Estimates, from a fitted model

For each compound: ML-estimated fusion temperature [kelvins]; ML-estimated bulk modulus K [GPa]; ML-estimated enthalpy of formation [eV/atom]
Zr6I7 is 1394 37 -0.9
Tb5I3 is 1592 35 -1.0
SrPt is 1750 65 -0.76
TlCu2Sn4F13 is 680 27 -2.2
KTl is 659 15 -0.21
LiCuAs is 1077 65 -0.39
LaCrSe3 is 1691 80 -1.5
HfHg3 (P21/m) is 1097 90 -0.15